* NbB on H-terminated diamond(001): ML-r²SCAN with HSE06 band edges (remark: this method failed a lab check) n-type barrier height 4.6 eV